Learned estimates of DFT results (not simulated directly):

InPd2Sc2 (space group P42/mnm, no. 136) by ML-r²SCAN, quasi-harmonic to first order => mean linear thermal expansion coefficient at 300 K from r2SCAN 12.5 ppm/°C
SnInPd (space group F-43m, no. 216) by ML-r2SCAN => mean linear CTE at 300 K 14.4 ppm/°C
TiBiNaO4 (space group P21/c, no. 14) by ML-r²SCAN, quasi-harmonic to first order => mean linear thermal expansion coefficient at 300 K from r2SCAN 11.5 ppm/°C
Ca2B2O5 (space group P-1, no. 2) by ML-r²SCAN, quasi-harmonic to first order => mean linear thermal expansion coefficient at 300 K from r2SCAN 9.6 ppm/°C
cubic AlSb by ML-r²SCAN+rVV10, quasi-harmonic to first order => mean linear thermal expansion coefficient at 300 K from r2SCAN 4.4 ppm/°C
In4Sc8N5 (space group R-3m, no. 166) by ML-r²SCAN, quasi-harmonic to first order => mean linear thermal expansion coefficient at 300 K from r2SCAN 10.1 ppm/°C
ordered Zr0.5Ti2.5S2 (space group C2/m, no. 12) by ML-r²SCAN, quasi-harmonic to first order => mean linear thermal expansion coefficient at 300 K from r2SCAN 9.5 ppm/°C
PF3 (space group R3m) by ML-r²SCAN, quasi-harmonic to first order => mean linear thermal expansion coefficient at 300 K from r2SCAN 29.8 ppm/°C
NiCo2Nb (space group R-3m, no. 166) by ML-r²SCAN, quasi-harmonic to first order => mean linear thermal expansion coefficient at 300 K from r2SCAN 9.4 ppm/°C
stannite SnZnCu2Se4 by ML-r2SCAN => mean linear CTE at 300 K 9.8 ppm/°C
V2Si2O8(OH)2·H2O (space group P-1, no. 2) by ML-r2SCAN => mean linear CTE at 300 K 15.5 ppm/°C
Nb5C6 (space group Cmmm) by ML-r2SCAN => mean linear CTE at 300 K 5.8 ppm/°C
MnBaO3 (space group Pm, no. 6) by ML-r2SCAN => mean linear CTE at 300 K 11.0 ppm/°C
Sc4SrBaO8 (space group Cmce, no. 64) by ML-r2SCAN => mean linear CTE at 300 K 9.9 ppm/°C
TbB12 (space group Fm-3m, no. 225) by ML-r²SCAN, quasi-harmonic to first order => mean linear thermal expansion coefficient at 300 K from r2SCAN 4.1 ppm/°C
V9Nb9YSb7 (space group I4mm, no. 107) by ML-r²SCAN, quasi-harmonic to first order => mean linear thermal expansion coefficient at 300 K from r2SCAN 8.2 ppm/°C